These calculated values have been blurred a little, so none is exact.

For the work of separation W$_{sep}$ of a film of hexagonal Zr(0001) on cubic InSb(111)A (remark: this method failed a lab check: work of separation), approximate r2SCAN+rVV10 yields about 2.4 J m⁻².
If approximate r2SCAN+rVV10 is used for a film of cubic TmMg(110) on monoclinic LuTaO$_4$(010) (remark: this method failed a lab check: work of separation), the resulting work of separation W$_{sep}$ is about 1.44 J m⁻².
Estimated work of separation W$_{sep}$ for a film of tetragonal MoO$_2$(100) on tetragonal NbP(001) (approximate r2SCAN+rVV10): 3.38 J m⁻².
Our approximate r2SCAN+rVV10 estimate of the work of separation W$_{sep}$ for Ag(001) in contact with La-terminated X1 oxyorthosilicate-type La$_2$SiO$_5$(010) (remark: this method failed a lab check: a work of adhesion's change between two substrates) is about 0.10 J m⁻².
Next is a film of rhombohedral B$_6$P(01$\bar{1}$2) on orthorhombic InGaN$_2$(100) [wurtzite (11-20)], where approximate r2SCAN+rVV10 puts the work of separation W$_{sep}$ at 3.49 J m⁻².
Entry for a film of rhombohedral MgTiO$_3$(01$\bar{1}$2) on cubic Rb$_3$AuO(110): approximate r2SCAN+rVV10 work of separation W$_{sep}$ = about 1.05 J m⁻².
System: Pd(001) in contact with scheelite-type HfGeO$_4$(112) (remark: this method failed a lab check: a work of adhesion's change between two substrates); functional: approximate r2SCAN+rVV10; work of separation W$_{sep}$: about 1.12 J m⁻².
We report the approximate r2SCAN+rVV10 work of separation W$_{sep}$ for a film of tetragonal BaO$_2$(110) on tetragonal Sr$_4$As$_2$O(110) as 0.79 J m⁻².
The approximate r2SCAN+rVV10 functional places the work of separation W$_{sep}$ for a film of rhombohedral CdCN$_2$(11$\bar{2}$0) on zircon-type YVO$_4$(100) at about 1.0 J m⁻².
Approximate r2SCAN+rVV10 predicts the work of separation W$_{sep}$ for a film of orthorhombic Nb$_2$C(100) on β-WP$_2$(010) to be about 4.3 J m⁻².
For the work of separation W$_{sep}$ for P63/mmc GaS(0001) on P-3m1 SrZn2P2(0001), the approximate r2SCAN+rVV10 value is about 0.5 J m⁻².
The approximate r2SCAN+rVV10 functional places the work of separation W$_{sep}$ for Pt(111) in contact with BaO-terminated cubic perovskite-type BaZrO$_3$(001) (remark: this method failed a lab check: a work of adhesion's change between two substrates) at 1.13 J m⁻².
With approximate r2SCAN+rVV10, the work of separation W$_{sep}$ for a film of cubic Xe(110) on orthorhombic SiSe$_2$(010) is 0.26 J m⁻².
The work of separation W$_{sep}$ for a film of α-Ti$_3$AlC$_2$(0001) on paraelectric BaAl$_2$O$_4$(0001) (remark: this method failed a lab check: work of separation), according to approximate r2SCAN+rVV10, is 2.0 J m⁻².
The work of separation W$_{sep}$ that approximate r2SCAN+rVV10 assigns to a film of fcc Co(111) on tetragonal PbTiO$_3$(100) (remark: this method failed a lab check: work of separation) is 2.1 J m⁻².
For the work of separation W$_{sep}$ for a film of hcp Os(0001) on rhombohedral NaScO$_2$(0001) (remark: this method failed a lab check: work of separation), the approximate r2SCAN+rVV10 value is 0.4 J m⁻².
For a film of cubic Y$_2$Ti$_2$O$_7$(110) on orthorhombic GeS(001), we find the approximate r2SCAN+rVV10 work of separation W$_{sep}$ to be 0.63 J m⁻².
